1. Zn₂AlLa (P4/mmm, tetragonal): ML-r²SCAN modulus of rigidity (G) 35.7 GPa
2. VRbCsS₃ (C2/m, monoclinic): ML-G0W0 with spin-orbit coupling predicted band gap 2.38 eV
3. In₂Zn₄Ti₄N₅ (P2₁/m, monoclinic): ML-r²SCAN modulus of rigidity (G) 59 GPa
4. Cr₈Cu₇ (P4₂/mnm, tetragonal), (3 0 1) facet: ML-r²SCAN E_surf 1.91 J/m^2
5. two-layer YCl₃: ML-r2SCAN+rVV10 (remark: this method failed a lab check) reversible work of separation per unit interface area 0.149 J/m^2
6. CaTi2SnO6 (Cmc21), (100) surface, from the bulk band edges: ML-r²SCAN ionization potential (IP) 4.93 eV
7. ZnMnGa4O8 (P-4), at 300 K: ML-r2SCAN+rVV10 k_L (no isotope scattering) 15.5 W/mK
8. P63/mmc TaS2(0001) on Cmc21 BaZnF4(110): ML-r2SCAN+rVV10 with HSE06 band edges (remark: this method failed a lab check) φ_Bn 4.66 eV
9. amorphous Se31Te69: ML-r2SCAN+rVV10 (remark: a learned potential made the glass) volumetric mass density 5.42 g/cm3
10. BeSi₄S₉ (P4₂/mnm, tetragonal), nitrogen-on-sulfur substitution: ML-r2SCAN+rVV10 with HSE06 band edges (remark: further charges may be stable) acceptor level (0/-1) above E_v 1.13 eV
11. amorphous Se₀.₇₅As₀.₁₈Ge₀.₀₇: ML-r2SCAN+rVV10 (remark: a learned potential made the glass) volumetric mass density 4.28 g/cm3
12. amorphous SiO2/HfO2 with an oxide layer of In: ML-r²SCAN (remark: a learned potential made the glass; this method failed a lab check; the HfO2 is largely crystalline) gate threshold voltage shift -0.168 V
13. crystalline Pt3Ti on amorphous HfSiO4: ML-r²SCAN (remark: a learned potential made the glass; this method failed a lab check) EWF 4.93 eV
14. KNaMoO₄·H₂O (Pbca, orthorhombic): ML-r²SCAN hole effective mass m_h* 17.5 mₑ
15. Zn₄AuLaSi₂ (R3̄m, rhombohedral): ML-r²SCAN B_0 92 GPa
16. CaGeO₃ garnet, missing calcium atom, under the most favorable growth conditions for the defect: ML-r2SCAN with HSE06 band edges (remark: further charges may be stable) ΔH_f (E_F = E_VBM + E_g/2) 3.05 eV